Surrogate-model predictions

tetragonal Ir₃Si(101) on a rhombohedral SmSI(0001) substrate was studied in estimated r²SCAN+rVV10 (remark: this method failed a lab check: work of separation), where its work of separation per unit area equals 0.61 J/m².

Within estimated r²SCAN+rVV10, rhombohedral NaYS₂(0001) on a trigonal Nd₂O₂S(0001) substrate is found to have a work of separation per unit area of 0.6 J/m².

Within estimated r²SCAN+rVV10, cubic LaS(100) on a cubic AuZn(100) substrate is found to have a work of separation per unit area of 1.66 J/m².

Within estimated r²SCAN+rVV10, hexagonal Ti(0001) on a cubic ScPt(111) substrate is found to have a work of separation per unit area of 3.8 J/m².

Within estimated r²SCAN+rVV10, Pnma TlAgTe(001) on P-3m1 MgI2(0001) is found to have a work of separation per unit area of 0.18 J/m².

face-centered cubic Al(110) on a hexagonal PtSb(101̄0) substrate was studied in estimated r²SCAN+rVV10, where its work of separation per unit area equals 1.74 J/m².

Within estimated r²SCAN+rVV10, D0a Cu₃Al(100) on a cubic PtAl(110) substrate is found to have a work of separation per unit area of 3.04 J/m².

Within estimated r²SCAN+rVV10, Fm-3m Pb(100) on Fm-3m NdS(100) is found to have a work of separation per unit area of 0.85 J/m².

Within estimated r²SCAN+rVV10, tetragonal AgAlS₂(101) on a cubic CsF(100) substrate is found to have a work of separation per unit area of 0.46 J/m².

R3m Ga3PO7(11-20) on Fm-3m Li3Sb(100) was studied in estimated r²SCAN+rVV10, where its work of separation per unit area equals 3.22 J/m².

tetragonal MoB(001) on an orthorhombic Nb₂B₃(111) substrate was studied in estimated r²SCAN+rVV10, where its work of separation per unit area equals 4.1 J/m².

Within estimated r²SCAN+rVV10, cubic LaZn(100) on a cubic TiRu(110) substrate is found to have a work of separation per unit area of 3.2 J/m².